a-Si–Ta–B–O–N (18.4 at.% Si, 11.4 at.% Ta, 4.8 at.% B, 51 at.% O and 14.4 at.% N)
functional: ML-r2SCAN with HSE06's shift
remark: a learned potential made the glass; this method failed a lab check
estimated Tauc gap: 4.03 eV